Estimated by a model fitted to DFT

With ML-predicted r²SCAN, we obtain for Hf_i diffusion in zinc blende ZnTe in F-43m (charge state +1) a migration barrier of 1.22 eV. Calculations on Lu migration by the interstitial mechanism in ZnO in P63mc (wurtzite, charge +1) with surrogate HSE06 yield a migration barrier of 1.1 eV. Calculations on Mn_i diffusion in wurtzite GaN in P6_3mc (charge state +1) with ML-estimated r²SCAN yield a migration barrier of 1.16 eV. With ML-predicted r²SCAN, we obtain for Ca_i diffusion in rhombohedral YOF in R-3m (charge state +2) a migration barrier of 1.94 eV. Calculations on Mn_i diffusion in anatase TiO2 in I4_1/amd (charge state +1) with surrogate r²SCAN yield a migration barrier of 1.01 eV. With ML-estimated r²SCAN, we obtain for vacancy-mediated Cu diffusion on the Y sublattice in bixbyite Y2O3 in Ia-3 (charge state -5) a migration barrier of 2.12 eV. Calculations on Ge migration by the interstitial mechanism in Ga2O3 in C2/m (β-phase, charge 0) with ML-estimated HSE06 yield a migration barrier of 0.53 eV. With ML-estimated r²SCAN, we obtain for S_i diffusion in 4H-SiC in P6_3mc (charge state -2) a migration barrier of 1.7 eV. Calculations on Br migration by the interstitial mechanism in Ge in Fd-3m (diamond-cubic, charge -1) with surrogate r²SCAN yield a migration barrier of 1.19 eV. Calculations on As migration by the vacancy mechanism in W in Im-3m (bcc, on W's site, paired with a vacancy of W) with ML-estimated r²SCAN yield a migration barrier of 2.09 eV. With surrogate HSE06, we obtain for Ti_i diffusion in tetragonal ZrO2 in P4_2/nmc (charge state +4) a migration barrier of 2.15 eV. Calculations on Pd_i diffusion in cuprite Cu2O in Pn-3m (charge state +2) with ML-predicted r²SCAN yield a migration barrier of 0.83 eV. With surrogate HSE06, we obtain for Ag migration by the interstitial mechanism in La2O3 in P-3m1 (hexagonal, charge +2) a migration barrier of 1.01 eV. With estimated r²SCAN, we obtain for Au_i diffusion in rhombohedral LaAlO3 in R-3c (charge state +1) a migration barrier of 1.12 eV. Calculations on Br_i diffusion in bulk 2H-WS2 in P6_3/mmc (charge state +3) with surrogate HSE06 yield a migration barrier of 1.34 eV. Calculations on Ge migration by the interstitial mechanism in In2O3 in Ia-3 (bixbyite, charge +4) with ML-HSE06 yield a migration barrier of 1.48 eV. With ML-estimated r²SCAN, we obtain for Mn_i diffusion in zinc blende ZnSe in F-43m (charge state +2) a migration barrier of 0.58 eV. With ML-predicted r²SCAN, we obtain for Sr migration by the interstitial mechanism in Al2O3 in C2/m (θ-phase, charge +2) a migration barrier of 1.09 eV. With estimated HSE06, we obtain for Mn_i diffusion in rock salt MgO in Fm-3m (charge state 0) a migration barrier of 0.39 eV. Calculations on vacancy-mediated Sn diffusion on the Cd sublattice in zinc blende CdTe in F-43m (charge state -2) with ML-predicted r²SCAN yield a migration barrier of 1.4 eV. Calculations on Sb_i diffusion in zinc blende AlAs in F-43m (charge state +3) with surrogate r²SCAN yield a migration barrier of 1.68 eV. With ML-predicted HSE06, we obtain for W_i diffusion in monoclinic HfO2 in P2_1/c (charge state +4) a migration barrier of 2.72 eV. Calculations on Sb_i diffusion in zinc blende BAs in F-43m (charge state +3) with ML-HSE06 yield a migration barrier of 2.72 eV. Calculations on vacancy-mediated Ru diffusion on the N sublattice in rock salt TiN in Fm-3m with ML-estimated r²SCAN yield a migration barrier of 3.69 eV.